## Ac2O2(O2) (C2/m), neutral O vacancy, O-rich
ML-r2SCAN results
defect formation energy: 1.46 eV

## BiSiO(PO4)2 (P4/ncc), neutral O vacancy, O-rich
ML-r2SCAN+U results
defect formation energy: 0.57 eV

## Sm5Si3C (P63/mcm), neutral Si vacancy, Si-rich
ML-r2SCAN results
defect formation energy: 1.70 eV

## hexagonal Zr<sub>3</sub>ZnCuAu<sub>4</sub> (#194), neutral Au vacancy (V<sub>Au</sub>), Au-rich
ML-r2SCAN results
defect formation energy: 2.06 eV

## SnNi3O6 (P63), neutral O vacancy, O-rich
ML-r2SCAN results
defect formation energy: 2.25 eV

## hexagonal Sc<sub>5</sub>V<sub>3</sub> (#193), neutral vanadium vacancy (Vac<sub>V</sub>), V-rich
ML-r2SCAN results
defect formation energy: 1.08 eV

## tetragonal CaAlSi (#109), neutral Al vacancy (V<sub>Al</sub>), Al-rich
ML-r2SCAN results
defect formation energy: 0.78 eV

## tetragonal Sr<sub>4</sub>TiTa<sub>3</sub>O<sub>12</sub> (#124), neutral O vacancy (V<sub>O</sub>), O-rich
ML-r2SCAN results
defect formation energy: 6.67 eV

## triclinic C<sub>6</sub>H<sub>8</sub>N<sub>10</sub>S<sub>2</sub>Zn (#2), neutral C vacancy (V<sub>C</sub>), C-rich
ML-r2SCAN results
defect formation energy: 0.16 eV

## tetragonal SrCoC (#131), neutral C vacancy (V<sub>C</sub>), C-rich
ML-r2SCAN results
defect formation energy: 2.01 eV

## tetragonal V<sub>5</sub>Ru<sub>4</sub>Rh (#123), neutral Ru vacancy (Vac<sub>Ru</sub>), Ru-rich
ML-r2SCAN results
defect formation energy: 1.88 eV

## GeSi8C9 (Imm2), neutral Si vacancy, Si-rich
ML-r2SCAN results
defect formation energy: 6.41 eV

## CoZn4 (Cmmm), neutral Co vacancy, Co-rich
ML-r2SCAN results
defect formation energy: 0.45 eV

## Ca4GeS5 (I4), neutral S vacancy, S-rich
ML-r2SCAN results
defect formation energy: 4.20 eV

## orthorhombic WMo<sub>2</sub>Ga<sub>3</sub>Bi<sub>3</sub> (#57), neutral Ga vacancy (V<sub>Ga</sub>), Ga-rich
ML-r2SCAN results
defect formation energy: 1.55 eV

## orthorhombic Bi<sub>2</sub>Fe<sub>2</sub>O<sub>5</sub> (#62), neutral O vacancy (V<sub>O</sub>), O-rich
ML-r2SCAN+U results
defect formation energy: 3.26 eV